# Values estimated by a neural network for real and hypothetical materials

crystal	symmetry	method	remark	result
rhombohedral Sr3CaRuSe6	R-3c, #167	ML-r2SCAN	-	K_0 49.5 GPa
bilayer GaGeTe	-	ML-r2SCAN+rVV10	this method failed a lab check	separation energy per unit area 0.251 J/m2
orthorhombic Sc6Pd5In	Immm, #71	ML-r2SCAN	-	free-carrier plasma frequency 4.70 eV
ZrGe on β-Ga2O3(100)	-	ML-r2SCAN with HSE06 band edges	this method failed a lab check	electron Schottky barrier 0.16 eV
XeF4(11-1) [P2_1/c]/BaSnO3(110) [Pm-3m]	-	ML-r2SCAN+rVV10	this method failed a lab check	work of separation per unit area 1.66 J/m2
I41md TaP(001) on Fm-3m LiBr(100)	-	ML-r2SCAN+rVV10	this method failed a lab check	work of separation per unit area 0.85 J/m2
1L-MoTe2 contacted by Ti(10-10)	-	ML-r2SCAN+rVV10 with HSE06 band edges	this method failed a lab check	electron Schottky barrier 0.76 eV
Mg14ZnNiO16	P4/mmm	ML-r2SCAN+U	without LO-TO splitting	highest optical phonon frequency at Γ 623 cm⁻¹